Predictions of a model fitted to DFT for possibly hypothetical materials:

Within ML-r2SCAN with HSE06 band edges, YIn3 on a Ga2AsP(110) substrate (remark: this method failed a lab check) is found to have an electron injection barrier of 1.0 eV.